Surrogate-model predictions

[ML-estimated r2SCAN+rVV10] tetragonal pentavanadium trisilicide (101)/β′-TaRu(110) interface: interfacial work of separation = 4.61 J/m²
[ML-estimated r2SCAN+rVV10] R-3c Al2O3(0001) on R-3 MgPdF6(0001): interfacial work of separation = 1.29 J/m²
[ML-estimated r2SCAN+rVV10] cubic LaRh₂(111)/Heusler Co₂MnGe(111) interface: interfacial work of separation = 3.35 J/m²
[ML-estimated r2SCAN+rVV10] hexagonal titanium(0001)/orthorhombic vanadium monoboride (111) interface: interfacial work of separation = 5.32 J/m²
[ML-estimated r2SCAN+rVV10] cubic V₃Ge(100)/hexagonal magnesium(0001) interface: interfacial work of separation = 1.98 J/m²
[ML-estimated r2SCAN+rVV10] cubic YPd₃(111)/rhombohedral indium fluoride (01-12) interface (remark: this method failed a lab check: work of separation): interfacial work of separation = 1.64 J/m²
[ML-estimated r2SCAN+rVV10] strontium orthotitanate (001)–copper(001) interface (remark: this method failed a lab check: a work of adhesion's change between two substrates): interfacial work of separation = 1.07 J/m²
[ML-estimated r2SCAN+rVV10] monoclinic molybdenum dioxide (10-1)/C15 MgCu₂(111) interface: interfacial work of separation = 2.3 J/m²
[ML-estimated r2SCAN+rVV10] monoclinic hafnium tritelluride (001)/orthorhombic osmium diphosphide (101) interface (remark: this method failed a lab check: work of separation): interfacial work of separation = 0.97 J/m²
[ML-estimated r2SCAN+rVV10] CsCl-type PrHg(100)/fcc platinum(111) interface: interfacial work of separation = 4.43 J/m²
[ML-estimated r2SCAN+rVV10] Fm-3m TiC(100) on C2/m TiO(201): interfacial work of separation = 3.04 J/m²
[ML-estimated r2SCAN+rVV10] A15 Nb₃Te(110)/tetragonal Nb₃Si₂(100) interface: interfacial work of separation = 4.6 J/m²
[ML-estimated r2SCAN+rVV10] hexagonal SrPd₅(10-10)/C15 NdPt₂(100) interface: interfacial work of separation = 3.52 J/m²
[ML-estimated r2SCAN+rVV10] cubic LaRu₂(111)/monoclinic molybdenum dioxide (10-1) interface: interfacial work of separation = 2.46 J/m²
[ML-estimated r2SCAN+rVV10] C2/m CoGe(110) on P63/mmc Cr2AlC(0001): interfacial work of separation = 4.56 J/m²
[ML-estimated r2SCAN+rVV10] cubic holmium oxide (110)/cubic dysprosium oxide (110) interface: interfacial work of separation = 2.78 J/m²